Machine-learning estimates for known or invented materials

Al5Ru12Zr9Cs2As2 (space group P-4m2)
functional: ML-DFT-r2SCAN
shear modulus: 39.3 GPa